{"formula": "monoclinic C₁₆H₁₂ZnN₆Au₄", "sg": "P2₁/c, no. 14", "xc": "ML-r²SCAN+rVV10", "effective mass of holes [m₀]": 1.72}
{"formula": "rhombohedral BaSr₃In₂I₂O₆", "sg": "R3m, no. 160", "xc": "ML-r²SCAN+rVV10", "effective mass of holes [m₀]": 1.65}
{"formula": "monoclinic Zn₄PbMnO₆", "sg": "C2, no. 5", "xc": "ML-r²SCAN+U", "effective mass of holes [m₀]": 2.48}
{"formula": "Ag2AsPIr2S10", "sg": "P1", "xc": "ML-r²SCAN+rVV10", "effective mass of holes [m₀]": 1.43}
{"formula": "orthorhombic Li₃Sr₂CuSi₂O₈", "sg": "P2₁2₁2, no. 18", "xc": "ML-DFT (r2SCAN)", "effective mass of holes [m₀]": 11.0}
{"formula": "monoclinic sodium potassium niobate", "sg": "Pm, no. 6", "xc": "ML-DFT (r2SCAN)", "effective mass of holes [m₀]": 2.38}
{"formula": "tetragonal BaPdSc₂O₆", "sg": "I4̄, no. 82", "xc": "ML-HSE06 with spin-orbit coupling where it matters, averaged at 300 K, over all directions", "avg. m_h* at the HSE06 level [m₀]": 3.5}
{"formula": "cubic Na₃AgCl₄", "sg": "Pm3̄m, no. 221", "xc": "ML-r²SCAN+rVV10", "effective mass of holes [m₀]": 0.74}
{"formula": "orthorhombic YAuSnTe₃", "sg": "Pnma, no. 62", "xc": "ML-r²SCAN+rVV10", "effective mass of holes [m₀]": 0.41}
{"formula": "orthorhombic Nb₂GeS₁₀", "sg": "P2₁2₁2, no. 18", "xc": "ML-r²SCAN+rVV10", "effective mass of holes [m₀]": 3.7}
{"formula": "NaCaFeO2F2", "sg": "P4/nmm", "xc": "ML-r²SCAN+U", "effective mass of holes [m₀]": 1.20}
{"formula": "trigonal Mg₂BaNiH₈", "sg": "P3̄m1, no. 164", "xc": "ML-DFT (r2SCAN)", "effective mass of holes [m₀]": 0.66}
{"formula": "monoclinic Bi₂CoVO₆", "sg": "Cm, no. 8", "xc": "ML-r²SCAN+U", "effective mass of holes [m₀]": 4.0}
{"formula": "monoclinic LaNdO₂(O₂)", "sg": "Cm, no. 8", "xc": "ML-DFT (r2SCAN)", "effective mass of holes [m₀]": 2.52}
{"formula": "Ca2SbH", "sg": "P4/nmm", "xc": "ML-r²SCAN+rVV10, without spin-orbit coupling, averaged at 300 K, over all directions", "average hole effective mass [m₀]": 0.42}
{"formula": "Cu3Zn2O5", "sg": "Cmcm", "xc": "ML-r²SCAN, averaged at 300 K, over all directions", "average hole effective mass [m₀]": 1.60}
{"formula": "Na3ScAs2Se6", "sg": "C2/m", "xc": "ML-DFT (r2SCAN)", "effective mass of holes [m₀]": 0.70}
{"formula": "Li2Te3O7(PO4)2", "sg": "I-4", "xc": "ML-DFT (r2SCAN)", "effective mass of holes [m₀]": 4.6}
{"formula": "Cs2YGaBr6", "sg": "P21/c", "xc": "ML-r²SCAN+rVV10", "effective mass of holes [m₀]": 1.03}
{"formula": "CsLiMgH4", "sg": "R3m", "xc": "ML-DFT (r2SCAN)", "effective mass of holes [m₀]": 1.45}
{"formula": "trigonal lithium ytterbium oxide", "sg": "P3̄c1, no. 165", "xc": "ML-DFT (r2SCAN)", "effective mass of holes [m₀]": 3.6}
{"formula": "triclinic FeMn₃O₁₀", "sg": "P1, no. 1", "xc": "ML-r²SCAN+U+rVV10", "effective mass of holes [m₀]": 16.4}
{"formula": "monoclinic cadmium selenite", "sg": "P2₁/c, no. 14", "xc": "ML-DFT (r2SCAN)", "effective mass of holes [m₀]": 4.3}
{"formula": "tetragonal Sr₄InV₃O₁₂", "sg": "I4/mmm, no. 139", "xc": "ML-r²SCAN+U", "effective mass of holes [m₀]": 4.0}